{"compound": "B1 In2 Ir1 Zn4", "space_group": "Immm, No. 71", "method": "ML-r2SCAN", "free-carrier plasma energy without interband screening [eV]": 5.17}
{"compound": "amorphous Fe0.54Co0.21Si0.13B0.12 alloy", "method": "ML-r2SCAN", "remark": "a learned potential made the glass", "mean coordination": 12.2}
{"compound": "Sc2SrBi2", "space_group": "P-3m1", "method": "ML-r2SCAN+rVV10", "elastic modulus c12 [GPa]": 29}
{"compound": "PbFCl-type CaHBr(001)/rhombohedral AlF3(0001) heterojunction", "method": "ML-r2SCAN+rVV10 with HSE06 band edges", "conduction band offset E_c(film) − E_c(substrate) [eV]": 0.45}
{"compound": "In4 Ir1 Pd1 Sc2", "space_group": "Amm2, No. 38", "method": "ML-r2SCAN", "imaginary permittivity ε″ at 633 nm": 18.5}
{"compound": "P2 Pt1 Sr3", "space_group": "Pnma, No. 62", "method": "ML-r2SCAN+rVV10", "SOC-corrected formation energy [eV atom⁻¹]": -1.21}
{"compound": "Ca3Pd2Zn4", "space_group": "C2/m", "method": "ML-r2SCAN", "E_coh [eV atom⁻¹]": 2.73}
{"compound": "Cr1 Ge2 Mg1", "space_group": "P4mm, No. 99", "method": "ML-r2SCAN", "absolute spin polarisation at the Fermi level [%]": 0.6}
{"compound": "Cu1 Rh6 S5", "space_group": "Cmmm, No. 65", "method": "ML-r2SCAN", "spin polarization at E_F [%]": 12}
{"compound": "Sc4NbCo5", "space_group": "P4/mmm", "method": "ML-r2SCAN", "ħω_p (max) [eV]": 3.65}
{"compound": "Ca2 O6 Y1 Zr1", "space_group": "P21/c, No. 14", "method": "ML-r2SCAN", "root-mean-square Fermi velocity [×10⁵ m/s]": 0.80}
{"compound": "Ca1 Cs2 Po2 Xe1", "space_group": "Cm, No. 8", "method": "ML-r2SCAN+rVV10", "E_coh [eV atom⁻¹]": 2.93}
{"compound": "RbBaMnO4", "space_group": "P32", "method": "ML-r2SCAN+U shifted to the HSE06 gap", "n (E ∥ c, λ = 589 nm)": 1.91}
{"compound": "Na3Hg2NiF9", "space_group": "P-3m1", "method": "ML-r2SCAN+U shifted to the HSE06 gap", "ideal solar cell efficiency for a 0.5 μm thick absorber with direct absorption only [%]": 0.3}
{"compound": "C6H11VO", "space_group": "C2/c, No. 15", "method": "ML-r2SCAN+rVV10", "calculated density [g/cc]": 1.55}
{"compound": "In4GeS4", "space_group": "Pa-3", "system": "Ga on Ge's site", "method": "ML-r2SCAN, against HSE06's band edges", "energy separation between the deepest defect level and the nearest band edge [eV]": 0.62}
{"compound": "Ba2 Os1 P2 Ru1 Sr2", "space_group": "R3m, No. 160", "method": "ML-r2SCAN+rVV10", "reflectance at a wavelength of 450 nm [%]": 38.2}
{"compound": "copper antimony disulphide", "space_group": "P212121, No. 19", "method": "ML-r2SCAN with spin–orbit coupling", "spin-splitting energy ΔE (CB) [meV]": 25.1}
{"compound": "As1 Cd1 Li1(110) slab", "space_group": "F-43m, No. 216", "method": "ML-r2SCAN", "predicted surface bandgap E_g [eV]": 0.48}
{"compound": "Ga1 La1 Mg1 Te4", "space_group": "Ama2, No. 40", "method": "ML-r2SCAN+rVV10", "Pugh's ratio B/G": 1.87}
{"compound": "Ac2AsH3", "space_group": "C2/m", "method": "ML-r2SCAN shifted to the HSE06 gap with spin–orbit coupling", "ideal solar cell efficiency for a 0.5 μm thick absorber with direct absorption only [%]": 23.2}
{"compound": "Ba2 Se4 Zr1", "space_group": "P21/m, No. 11", "method": "ML-r2SCAN+rVV10 shifted to the HSE06 gap", "589 nm refractive index": 2.53}
{"compound": "Ni7 Pd5 Po7 Zn1", "space_group": "Imm2, No. 44", "method": "ML-r2SCAN", "CIELAB lightness L*": 77.7}
{"compound": "Sc2SbS", "space_group": "R-3m", "method": "ML-r2SCAN", "Poisson's ratio (μ)": 0.245}
{"compound": "Li8NiSe20O", "space_group": "C2/m", "method": "ML-r2SCAN", "maximum local magnetic moment [μ_B]": 0.94}
{"compound": "Au3 Mg1 Sc2", "space_group": "P-3m1, No. 164", "method": "ML-r2SCAN", "transverse elastic wave velocity v_t [km/s]": 1.83}
{"compound": "Th3La2", "space_group": "C2/m", "method": "ML-r2SCAN", "imaginary part of the interband dielectric function at 1.25 eV": 50.9}
{"compound": "Ba2 Cu1 Mg17 Ru2 Ta1", "space_group": "Cmmm, No. 65", "method": "ML-r2SCAN", "E_coh [eV atom⁻¹]": 2.48}
{"compound": "YCu5P7O24", "space_group": "P21/m", "method": "ML-r2SCAN", "E_coh [eV atom⁻¹]": 5.22}
{"compound": "Ba1 Fe1 Si1", "space_group": "P4/nmm, No. 129", "method": "ML-r2SCAN+rVV10", "elastic modulus c33 [GPa]": 23}
{"compound": "As1 B2 Be2 N5", "space_group": "R-3m, No. 166", "method": "ML-r2SCAN", "E_coh [eV atom⁻¹]": 5.48}
{"compound": "Cu1 Li1 Lu1", "space_group": "P-62m, No. 189", "method": "ML-r2SCAN", "elastic modulus c12 [GPa]": 45}